Estimates, from a fitted model

Columns: ML-estimated atomic volume [Å³]; ML-estimated bulk modulus [GPa]
MoHg3O6: 15.0 63
Na7GaH2C4O12F4: 11.5 42.1
MoH8Se4N2: 14.8 13.9
Na0.8Li1.2CaGeO4: 11.9 77
PbFe2ZnO6: 11.2 174
Hf15PF6: 17.3 144
NaZn2AsO4 (Pbam): 13.7 56
MnY2PrPO4: 15.1 108